Machine-learning estimates, not calculations

Calculations on Sr substituting for Al adjacent to F at an interstitial site in θ-Al2O3 with estimated HSE06 (remark: shallow levels aren't counted) yield a transition level for -1/-2 relative to the VBM of 2.27 eV. With ML-estimated HSE06, we obtain for interstitial Ni atoms [0] in TiO2 (anatase) a migration barrier of 0.58 eV. Calculations on a single Ca atom replacing Sn in the first coordination shell of a single S atom replacing O in rutile SnO2 with ML-HSE06 yield a binding energy (positive if they attract) (Ca_Sn(0) + S_O(+4) → Ca_Sn–S_O(+4)) of 4.8 eV. Calculations on Zn substituting for Cu paired with an extra, interstitial K atom in cuprite Cu2O with ML-estimated HSE06 (remark: shallow levels aren't counted) yield a position of the +1/0 level above the VBM of 1.37 eV. Calculations on Ti at a site normally held by Ga and Mo substituting for Ga side by side in zinc-blende GaSb with ML-estimated HSE06 yield a stabilization energy of the pair in Mo_Ga(-1) + Ti_Ga(+1) → Mo_Ga–Ti_Ga(0) of 0.32 eV. Calculations on a complex of K substituting for La and interstitial Cr in hexagonal La2O3 [P-3m1] with ML-HSE06 (remark: shallow levels aren't counted) yield a -1/-2 ionization level above the VBM of 4.05 eV. Calculations on arsenic in place of one oxygen atom paired with a Ca_Hf substitution in monoclinic HfO2 [P21/c] with surrogate HSE06 yield a complex binding energy with E_F at mid-gap of 0.17 eV. With estimated HSE06, we obtain for a complex of a B atom occupying a Sn site and an O vacancy in litharge-type SnO a E_B (neutral) of 0.54 eV. Calculations on F at a site normally held by O adjacent to interstitial C in α-quartz SiO2 with ML-predicted HSE06 yield a pair binding energy at total charge -1 of 4.02 eV. With ML-estimated HSE06, we obtain for a K atom at an interstitial site beside Mg on the Ga site in zinc-blende GaAs a binding energy with pair and constituents neutral of 1.77 eV. Calculations on a complex of substitutional gallium on the hafnium sublattice and interstitial manganese in Hf0.5Zr0.5O2 in hafnia's polar orthorhombic form, with Hf and Zr in alternate (001) planes with ML-HSE06 yield a binding energy (positive if they attract) (between neutral defects) of 3.66 eV. Calculations on Zr occupying one C site next to the Cl_C substitutional defect in 3C-SiC with ML-estimated HSE06 (remark: shallow levels aren't counted) yield a +4/+3 level relative to the VBM of 0.16 eV.